ML-r²SCAN gives Y₂RuN₂ (space group P4/mbm) an absorptive part of the interband relative permittivity at 1.5 eV of 15.
ML-r²SCAN gives ordered In₂.₅Ga₀.₅Ge (space group Pbam) an absorptive part of the interband relative permittivity at 1.5 eV of 46.
ML-r²SCAN+rVV10 predicts that RbNbGaSnS5 (space group Cmcm) has an absorptive part of the interband relative permittivity at 1.5 eV of 1.5.
ML-r²SCAN predicts that Ba₂FeSi₆Al (space group R3̄m) has an absorptive part of the interband relative permittivity at 1.5 eV of 21.
ML-r²SCAN gives MnPd3Au2 (space group Cmmm) an absorptive part of the interband relative permittivity at 1.5 eV of 25.
ML-r²SCAN predicts that La₂MgIn₃Sn₄ (space group P4̄m2) has an absorptive part of the interband relative permittivity at 1.5 eV of 30.
ML-r²SCAN predicts that Sn₂Zn₅ (space group C2/c) has an absorptive part of the interband relative permittivity at 1.5 eV of 45.
ML-r²SCAN predicts that TiVZn₆ (space group P6̄m2) has an absorptive part of the interband relative permittivity at 1.5 eV of 25.
ML-r²SCAN gives Dy₃Rh₃InSn₂ (space group Amm2) an absorptive part of the interband relative permittivity at 1.5 eV of 16.
ML-r²SCAN gives Al4Ag6Sn5Pd5 (space group P4/m) an absorptive part of the interband relative permittivity at 1.5 eV of 33.
ML-r²SCAN gives DyNb3Ga2C2 (space group P3m1) an absorptive part of the interband relative permittivity at 1.5 eV of 25.
ML-r²SCAN predicts that La₂Rh₄AlGa₃ (space group P4̄m2) has an absorptive part of the interband relative permittivity at 1.5 eV of 23.
ML-r²SCAN predicts that LaCu₂In (space group P6₃/mmc) has an absorptive part of the interband relative permittivity at 1.5 eV of 16.
ML-r²SCAN predicts that Lu2ScSnC (space group P4/mmm) has an absorptive part of the interband relative permittivity at 1.5 eV of 17.
ML-r²SCAN gives Mg6Ir2Au (space group P-3m1) an absorptive part of the interband relative permittivity at 1.5 eV of 19.
ML-r²SCAN predicts that Ca₃Al₈Ga₄Pt₉ (space group F4̄3m) has an absorptive part of the interband relative permittivity at 1.5 eV of 25.
ML-r²SCAN predicts that Sc₃Ta₄ (space group P6₃/m) has an absorptive part of the interband relative permittivity at 1.5 eV of 27.
ML-r²SCAN+rVV10 gives Sc₇Rh₂Te₂ (space group Imm2) an absorptive part of the interband relative permittivity at 1.5 eV of 19.
ML-r²SCAN gives La₆CoIrPt₂ (space group R3) an absorptive part of the interband relative permittivity at 1.5 eV of 23.
ML-r²SCAN gives MgSn2RhO6 (space group Cmmm) an absorptive part of the interband relative permittivity at 1.5 eV of 1.0.
ML-r²SCAN gives SrAgAu (space group P6̄m2) an absorptive part of the interband relative permittivity at 1.5 eV of 10.
ML-r²SCAN gives Sr2Ti10Mn5Cu4 (space group I4/mmm) an absorptive part of the interband relative permittivity at 1.5 eV of 25.
ML-r²SCAN predicts that Ag₇GaSn₄ (space group C2/m) has an absorptive part of the interband relative permittivity at 1.5 eV of 28.
ML-r²SCAN gives HfNi4Zn3 (space group R-3m) an absorptive part of the interband relative permittivity at 1.5 eV of 20.
ML-r²SCAN predicts that W₂Ir₉Mn (space group P4/mmm) has an absorptive part of the interband relative permittivity at 1.5 eV of 43.
ML-r²SCAN gives Hf3Os2Au2 (space group I4/mmm) an absorptive part of the interband relative permittivity at 1.5 eV of 18.
ML-r²SCAN predicts that alpha-thorium disilicide has an absorptive part of the interband relative permittivity at 1.5 eV of 27.
ML-r²SCAN predicts that TaCu2Mo2Au9 (space group Pm-3m) has an absorptive part of the interband relative permittivity at 1.5 eV of 30.
ML-r²SCAN gives KLi₂Zn₉ (space group I4₁/amd) an absorptive part of the interband relative permittivity at 1.5 eV of 38.
ML-r²SCAN predicts that Ta7Sb2Se (space group Pmm2) has an absorptive part of the interband relative permittivity at 1.5 eV of 27.
ML-r²SCAN predicts that Ca3ZrZn4Ru6 (space group C2/m) has an absorptive part of the interband relative permittivity at 1.5 eV of 30.
ML-r²SCAN gives Hf₄CAu₂B (space group P3̄m1) an absorptive part of the interband relative permittivity at 1.5 eV of 20.